Estimates from a network trained on simulations for materials that may not exist (not calculations)

K₃La₉Y₆Mo₂N₁₉ (P2/m)
functional: ML-DFT (r2SCAN)
cell volume per atom: 17 Å³/atom